Rough figures, taken from calculations and perturbed at random

approximate HSE06 run on HfZrO4 (space group Pc), Al on Zr's site next to a vacancy of O, an ordered alloy finished: binding energy of the neutral pair = 3.61 eV
approximate HSE06 run on monoclinic ZrO2, nearest-neighbor pair of Ge replacing a Zr atom and Al on the Zr site finished: binding energy for E_F pinned at mid-gap = 0.45 eV
approximate HSE06 run on polar orthorhombic HfO2, substitutional C on the O site paired with the Ti_Hf substitutional defect at nearest-neighbour distance (remark: the host may rearrange around C_O–Ti_Hf(+6); C_O–Ti_Hf(+6) may not be converged; the host may rearrange around C_O–Ti_Hf(+4)) finished: +6/+4 level, VBM-referenced = 2.18 eV
approximate HSE06 run on 4H-SiC (space group P63mc), P_Si-V_C pair finished: transition level below conduction band (0/-1) = 0.63 eV
approximate HSE06 run on bixbyite In2O3, Ca_In substitution finished: transition level above valence band (0/-1) = 0.09 eV
approximate HSE06 run on α-Al2O3 (space group R-3c), nearest-neighbor pair of a N_O substitution and gallium at an aluminum site (remark: Ga_Al–N_O(+4) may not be converged) finished: +4/+3 charge-state transition energy above the VBM = 0.71 eV
approximate HSE06 run on β-Ga2O3, Ca-on-Ga substitution immediately neighbouring Ge substituting for Ga finished: thermodynamic +1/0 level above the valence band = 0.68 eV
approximate HSE06 run on wurtzite GaN, C at a site normally held by N next to an extra Ga atom between lattice sites finished: defect-pair binding energy for C_N(-1) + Ga_i(+3) → C_N–Ga_i(+2) = 1.91 eV